At the ML-HSE06 + spin-orbit coupling level, the GaAs–GaSb<sub>0.1875</sub>As<sub>0.8125</sub> heterointerface (substrate: InAs(110)) (remark: this method failed a lab check) shows a ΔE<sub>v</sub> (GaAs relative to GaAs<sub>0.8125</sub>Sb<sub>0.1875</sub>) of -0.10 eV.